{"formula": "amorphous Be0.9In0.1O1.05 on GaN", "xc": "ML-r2SCAN with hybrid band edges", "remark": "a learned potential made the glass; this method failed a lab check", "conduction band offset (Be0.9In0.1O1.05 minus GaN) [eV]": 1.50}
{"formula": "amorphous Hf0.6Al0.4O1.8 in contact with GaAs", "xc": "ML-r2SCAN with hybrid band edges", "remark": "a learned potential made the glass; this method failed a lab check", "conduction band offset (Hf0.6Al0.4O1.8 minus GaAs) [eV]": 2.27}